Surrogate-model predictions

diamond, gallium atom occupying a carbon site paired with substitutional phosphorus on the carbon sublattice | ML-HSE06 | complex binding energy, Ga_C(-1) + P_C(+1) → Ga_C–P_C(0) -0.34 eV
alpha-quartz SiO2, P occupying one Si site and one Ca atom in place of a host Si atom side by side | surrogate HSE06 | binding energy of the neutral pair 5.99 eV